Estimates from a network trained on simulations for known or invented materials:

ML-r2SCAN run on BiCuZrS4 (Imma) (remark: without LO-TO splitting) finished: ω_max(Γ) = 338 cm^-1
ML-r2SCAN with HSE06 band edges run on Sc2Pt/silicon(110) interface (remark: this method failed a lab check) finished: n-type Schottky barrier = 0.30 eV
ML-r2SCAN, quasi-harmonic to first order run on Zn3O (R32, #155) finished: average linear CTE at 300 K (r2SCAN) = 16.5 ×10⁻⁶ K⁻¹
ML-HSE06 + spin-orbit coupling run on InxGa1−xAs (x = 0.3125)/In0.4375Al0.4375Ga0.125As heterostructure, (001) orientation, at the in-plane lattice constant of InAs (remark: this method failed a lab check) finished: E_v(In0.3125Ga0.6875As) - E_v(In0.4375Al0.4375Ga0.125As) = 0.29 eV